Estimated by a model fitted to DFT

crystal  space group  system  theory  migration barrier [eV]
rhombohedral LiTaO₃  -  interstitial Ge (Geᵢ) diffusion, q = +4  ML-estimated r2SCAN  2.57
C  Fd-3m  Al migration by the vacancy mechanism, diamond-cubic, on C's site, paired with a vacancy of C, charge -1  estimated r2SCAN  8.08
bixbyite Y₂O₃  -  interstitial Bi (Biᵢ) diffusion, q = +3  ML-estimated r2SCAN  1.66
ZrO2  P42/nmc  Au migration by the interstitial mechanism, tetragonal, charge +3  estimated r2SCAN  2.21
zinc-blende BAs  -  interstitial Pd (Pdᵢ) diffusion, q = 0  estimated r2SCAN  1.05
ordered zinc-blende In₀.₅Ga₀.₅As  -  interstitial Fe (Feᵢ) diffusion, q = +3  ML-predicted r2SCAN  0.82
GaP  -  interstitial Si (Siᵢ) diffusion, q = +1  estimated r2SCAN  0.93
GaN  -  vacancy-assisted diffusion of substitutional P on N sites, q = -1  ML-predicted r2SCAN  4.24
wurtzite BeO  -  interstitial Ba (Baᵢ) diffusion, q = +2  surrogate r2SCAN  1.95
AlN  P63mc  C migration by the interstitial mechanism, wurtzite, charge +4  surrogate r2SCAN  1.81
bixbyite Sc₂O₃  -  interstitial Mn (Mnᵢ) diffusion, q = +3  surrogate r2SCAN  1.37
Al  -  vacancy-assisted diffusion of substitutional La on Al sites  ML-predicted r2SCAN  1.86